Ba4OSb2 in I4/mmm, missing O atom by ML-DD-RSH-CAM (remark: further charges may be stable) → charge-state transition level (0/+) referenced to the VBM 1.32 eV
C16H16O5S in P-1, Cl on the O site by ML-r2SCAN+rVV10 with HSE06 band edges (remark: further charges may be stable) → charge-state transition level (0/+) referenced to the VBM 1.08 eV
Ba11S26Ta6 in P1, Ba on the Ta site by ML-hybrid DFT (HSE06) (remark: further charges may be stable) → charge-state transition level (0/+) referenced to the VBM 0.62 eV
In2O5Sn in Cmcm, P on the Sn site by ML-hybrid DFT (HSE06) (remark: further charges may be stable) → charge-state transition level (0/+) referenced to the VBM 2.94 eV
NaP (sodium monophosphide) in P2_12_12_1, O on the P site by ML-hybrid DFT (HSE06) (remark: further charges may be stable) → charge-state transition level (0/+) referenced to the VBM 0.38 eV
Al2O3 (alumina) in C2/m, Br on the Al site by ML-r2SCAN with HSE06 band edges (remark: further charges may be stable) → charge-state transition level (0/+) referenced to the VBM 2.12 eV
BaMg3N4Ti in Cm, C on the N site by ML-DD-RSH-CAM (remark: further charges may be stable) → charge-state transition level (0/+) referenced to the VBM 0.79 eV
Ag2AsO6V in P-1, C on the As site by ML-hybrid DFT (HSE06) (remark: further charges may be stable) → charge-state transition level (0/+) referenced to the VBM 0.09 eV
Al8In3LuP12 in P1, missing Al atom by ML-hybrid DFT (HSE06) (remark: further charges may be stable) → charge-state transition level (0/+) referenced to the VBM 1.08 eV
GeS4Zn2 in Pnma, Ge on the S site by ML-r2SCAN with HSE06 band edges (remark: further charges may be stable) → charge-state transition level (0/+) referenced to the VBM 1.44 eV
ordered InAs0.5P0.5 in P-4m2, O on the As site by ML-hybrid DFT (HSE06) (remark: further charges may be stable) → charge-state transition level (0/+) referenced to the VBM 0.86 eV
AlTaO4 in I41md, W on Ta's site by ML-r2SCAN with HSE06 band edges (remark: further charges may be stable) → charge-state transition level (0/+) referenced to the VBM 2.76 eV
ordered Mg0.75Zn0.25O in Pmn2_1, O self-interstitial by ML-r2SCAN with HSE06 band edges (remark: further charges may be stable) → charge-state transition level (0/+) referenced to the VBM 0.74 eV
Cu2S3Si in Cc, Nb on the Si site by ML-r2SCAN with HSE06 band edges (remark: further charges may be stable) → charge-state transition level (0/+) referenced to the VBM 0.71 eV
ordered In0.6Ga0.4N in Fddd, N self-interstitial by ML-r2SCAN+rVV10 with HSE06 band edges (remark: further charges may be stable) → charge-state transition level (0/+) referenced to the VBM 1.22 eV
ZnH8C6O4 in P-1, C on Zn's site by ML-r2SCAN with HSE06 band edges (remark: further charges may be stable) → charge-state transition level (0/+) referenced to the VBM 2.08 eV
Ca6O8Pb in Imma, Gd on the Ca site by ML-hybrid DFT (HSE06) (remark: further charges may be stable; 4f levels left out) → charge-state transition level (0/+) referenced to the VBM 3.21 eV
YCuS2 in Pnma, Zr on Y's site by ML-hybrid DFT (HSE06) (remark: further charges may be stable) → charge-state transition level (0/+) referenced to the VBM 1.85 eV
ordered In0.75Al0.25N in Cm, C on the N site by ML-r2SCAN with HSE06 band edges (remark: further charges may be stable) → charge-state transition level (0/+) referenced to the VBM 0.51 eV
Co2O3 (cobalt(III) oxide) in R-3c, Ta on the Co site by ML-hybrid DFT (HSE06) (remark: further charges may be stable) → charge-state transition level (0/+) referenced to the VBM 3.06 eV
Ca3GaP3 in P6_3/m, O on the P site by ML-r2SCAN with HSE06 band edges (remark: further charges may be stable) → charge-state transition level (0/+) referenced to the VBM 1.16 eV
Al2S3 (aluminum sulfide) in Cc, Al self-interstitial by ML-hybrid DFT (HSE06) (remark: further charges may be stable) → charge-state transition level (0/+) referenced to the VBM 2.90 eV
Au2S2Sr in I4_1/amd, missing S atom by ML-r2SCAN+rVV10 with HSE06 band edges (remark: further charges may be stable) → charge-state transition level (0/+) referenced to the VBM 0.21 eV
ZnAl2GeN4 in I-42m, Be on Al's site by ML-DD-RSH-CAM (remark: further charges may be stable) → charge-state transition level (0/+) referenced to the VBM 0.59 eV
Lu3NOS2 in C2/m, S on the O site by ML-r2SCAN with HSE06 band edges (remark: further charges may be stable) → charge-state transition level (0/+) referenced to the VBM 0.47 eV
ordered W0.5Mo0.5Se2 in P-6m2, H interstitial by ML-hybrid DFT (HSE06) (remark: further charges may be stable) → charge-state transition level (0/+) referenced to the VBM 1.13 eV
CaDyScSe4 in Pnma, Se on Dy's site by ML-hybrid DFT (HSE06) (remark: further charges may be stable; 4f levels left out) → charge-state transition level (0/+) referenced to the VBM 0.63 eV
NOF3 (trifluoramine oxide) in P2_1/c, O on the F site by ML-r2SCAN+rVV10 with HSE06 band edges (remark: further charges may be stable) → charge-state transition level (0/+) referenced to the VBM 1.78 eV
Ca3S2Se in P-3m1, Se self-interstitial by ML-r2SCAN with HSE06 band edges (remark: further charges may be stable) → charge-state transition level (0/+) referenced to the VBM 0.44 eV
KBaRhO3 in C2/m, O vacancy by ML-r2SCAN with HSE06 band edges (remark: further charges may be stable) → charge-state transition level (0/+) referenced to the VBM 0.95 eV
I8MoV3 in P2_1/m, missing I atom by ML-DD-RSH-CAM (remark: further charges may be stable) → charge-state transition level (0/+) referenced to the VBM 1.61 eV
BaSnTeIF in P4/nmm, I on F's site by ML-hybrid DFT (HSE06) (remark: further charges may be stable) → charge-state transition level (0/+) referenced to the VBM 0.15 eV